| formula | symmetry | case | method | result |
|---|---|---|---|---|
| Cs6OBr4(11-20) surface | No. 167 | - | ML-r2SCAN meta-GGA | VBM depth below vacuum 3.40 eV |
| SrYMgTaO6 | No. 2 | 300 K | ML-r2SCAN meta-GGA | κL (isotopically pure) 3.5 W/mK |